Surrogate-model predictions

[ML-r2SCAN+rVV10] a-ZrHfBaOx (Zr:Hf:Ba = 57:24:19) (remark: a learned potential made the glass): formation energy per atom = -3.6 eV/atom
[ML-r2SCAN+rVV10] a-Si-B-P-O-N (cation ratio Si:B:P = 70:17:13, N/(N+O) = 0.55) (remark: a learned potential made the glass): density (d) = 2.7 g/cm3
[ML-r2SCAN+U] Ba3Te3O8 (No. 2), neutral vacancy on the Ba sublattice, at the Ba-rich extreme: defect formation enthalpy ΔHf = 7.7 eV
[ML-r2SCAN with HSE06 band edges] LaPt5/AlGaN2 (0001) Schottky contact (remark: this method failed a lab check): electron Schottky barrier = 1.9 eV